Surrogate-model predictions

We ran surrogate HSE06 on the 1NN complex of P on the Ge sublattice with the Zn-on-Ge substitution in alpha-Ge and found that its binding energy (Fermi level at mid-gap) is 0.9 eV.
When As(i)^+1 in HfO2 (monoclinic) is calculated with estimated r2SCAN, the energy barrier for diffusion (excluding formation) is 2.8 eV.
When P on O's site next to P on Si's site in α-quartz SiO2 is calculated with surrogate HSE06 (remark: shallow levels aren't counted), the E(+2/+1) − E_VBM is 1.75 eV.
We ran estimated r2SCAN on hafnium hopping via vacancies in SiC [P63mc] (4H, on C's site, paired with a vacancy of C, charge +1) and found that its migration barrier is 4.95 eV.
We ran surrogate HSE06 on Sc on the B sublattice directly beside the Si_N substitutional defect in hexagonal BN (remark: shallow levels aren't counted) and found that its E(+4/+3) − E_VBM is 0.26 eV.
We ran surrogate HSE06 on Mg on Mo's site next to Ti on Mo's site in molybdenite (MoS2) [P63/mmc] (remark: shallow levels aren't counted) and found that its -2/-3 thermodynamic level (from VBM) is 1.19 eV.
We ran surrogate HSE06 on Al on C's site next to interstitial O in diamond and found that its charge-neutral pair binding energy is 2.07 eV.
We ran estimated HSE06 on the Ge_In-Ta_Ga pair in In0.5Ga0.5As, with In and Ga in alternate (001) planes (the real alloy is mostly random) and found that its pair binding energy (Ge_In(+1) + Ta_Ga(+1) → Ge_In–Ta_Ga(+2)) is -0.23 eV.
We ran estimated HSE06 on a complex of a single Be atom replacing Sn and Na occupying one Sn site at nearest-neighbour separation in litharge-type SnO and found that its E_B (neutral) is 0.36 eV.
When the Be_Al-Sb_Al complex in alpha-Al2O3 [R-3c] is calculated with ML-HSE06 (remark: shallow levels aren't counted), the energy of the +2/+1 transition above the valence band top is 0.29 eV.
We ran estimated HSE06 on the nearest-neighbour pair of one Be atom in place of a host Y atom and an extra N atom between lattice sites in cubic Y2O3 [Ia-3] and found that its binding energy, neutral complex from neutral partners is 2.8 eV.
When a Zn atom occupying a Si site paired with an extra, interstitial Cu atom in hafnon, HfSiO4 is calculated with surrogate HSE06, the binding energy associated with Zn_Si(-1) + Cu_i(+2) → Zn_Si–Cu_i(+1) is 2.13 eV.